- RbAlSe2 [P-4m2]: ML-r2SCAN+rVV10 predicted derivative of the smallest direct gap with respect to ln V -3.33 eV
- K3Ge14 [#2]: ML-r2SCAN+rVV10 V/N 24.7 Å³ per atom
- Fe4PtIn5 [#123]: ML-r²SCAN Im ε_inter at ħω = 0.5 eV 59
- Ta5Nb2W5 [C2/m]: ML-r²SCAN optical dielectric constant (real part, 633 nm) -1.1
- BaF2(110) on top of SnTe(100): ML-r2SCAN+rVV10 interface dipole barrier -1.25 eV
- Ba7Nb4MoO20 [P3m1]: ML-r2SCAN+rVV10 m*_DOS,h 7.8 m_0
- CuAuGeSe3 [#43]: ML-r2SCAN+rVV10 DOS effective mass md* of the conduction band 0.57 m_0
- Y3ZnAl2 [P4/mmm]: ML-GGA-PBEsol V/N 22.4 Å³ per atom
- ZnPt2O6 [P-31m]: ML-r²SCAN Im ε_inter at ħω = 2 eV 1.79
- Nb2SiTe4 [#14], N_Te: ML-r2SCAN+rVV10 with HSE06 band edges (remark: further charges may be stable) (0/-) charge transition level below the CBM 0.17 eV
- Ta2O2(SO4) [#18]: ML-r2SCAN+rVV10 shifted to the HSE06 gap Abbe value 13.9
- calcium chromate(VI) [#12]: ML-HSE06, of the electrons alone, at long wavelengths index of refraction (n) 1.74